Estimates, from a fitted model

Columns: ML-estimated formation enthalpy [eV/atom]; ML-estimated thermal conductivity κ [W/(m K)]; ML-estimated Young's modulus [GPa]; ML-estimated volume per atom [Å³]; ML-estimated melting point [kelvin]
SrB2WO7 = -2.67 2.38 99 12.0 1400
Cr2Te = -0.17 4.03 79 17.4 1397
As3La4 = -1.47 2.30 90 28 2096
P3Mn = -0.35 10.1 224 14.4 1362
Eu0.33La0.67Pd3 = -0.76 23.8 127 18.1 1736
Cd2AgSn6Pt3Au = -0.35 18.3 75 21 948
Co2PH7S2 = -0.25 2.06 55 10.6 619
CoClO4 = -0.53 2.48 59 12.9 702